Ag2 Ga2 S3 Se1 in C2, #5, Co atom occupying a Ga lattice site by an ML model of the study of a defect (r2SCAN, against HSE06's band edges) (remark: further charges may be stable) -> defect formation energy E_f (EF at midgap, most favorable chemical potentials) 0.42 eV
Mg1 O3 Zn2 in Imm2, #44, Rh atom occupying a Zn lattice site, growth conditions giving the lowest defect formation energy by ML-r2SCAN with HSE06 band edges (remark: further charges may be stable) -> formation energy (EF = Eg/2) 1.73 eV
orthorhombic LaRhO3, Rh self-interstitial, growth conditions giving the lowest defect formation energy by ML-r2SCAN with HSE06 band edges (remark: further charges may be stable) -> formation energy (EF = Eg/2) 5.53 eV
Cu2BeSiTe2Se2 in C2, Se on Te's site, in the growth that favours it most by ML-r2SCAN+rVV10 with HSE06 band edges (remark: further charges may be stable) -> formation energy (EF = Eg/2) 0.03 eV
Mo1 S4 W1 in P1, #1, Mo self-interstitial, growth conditions giving the lowest defect formation energy by ML-r2SCAN+rVV10 with HSE06 band edges (remark: further charges may be stable) -> formation energy (EF = Eg/2) 3.78 eV
Li2 O13 Ti6 in C2/m, #12, Se atom occupying a Ti lattice site, growth conditions giving the lowest defect formation energy by ML-r2SCAN with HSE06 band edges (remark: further charges may be stable) -> formation energy (EF = Eg/2) 1.31 eV
chalcopyrite CuInTe2, Ni atom occupying an In lattice site, growth conditions giving the lowest defect formation energy by ML-r2SCAN+rVV10 with HSE06 band edges (remark: further charges may be stable) -> formation energy (EF = Eg/2) 0.53 eV
S2 Te1 Zn3 in Cc, #9, Ir atom occupying a Zn lattice site, growth conditions giving the lowest defect formation energy by ML-r2SCAN with HSE06 band edges (remark: further charges may be stable) -> formation energy (EF = Eg/2) 2.19 eV
Ba4 Ga2 O7 in P21/c, #14, H in an interstitial position, growth conditions giving the lowest defect formation energy by ML-r2SCAN with HSE06 band edges (remark: further charges may be stable) -> formation energy (EF = Eg/2) 0.56 eV
GeS2 in I-42d, Al on Ge's site, in the growth that favours it most by ML-r2SCAN+rVV10 with HSE06 band edges (remark: further charges may be stable) -> formation energy (EF = Eg/2) 0.12 eV
O12 Rh6 W1 in R-3, #148, F atom occupying an O lattice site, growth conditions giving the lowest defect formation energy by ML-r2SCAN+rVV10 with HSE06 band edges (remark: further charges may be stable) -> formation energy (EF = Eg/2) 0.73 eV
MoS2 in P63/mmc, Tb on Mo's site, in the growth that favours it most by ML-r2SCAN+rVV10 with HSE06 band edges (remark: further charges may be stable) -> formation energy (EF = Eg/2) 3.90 eV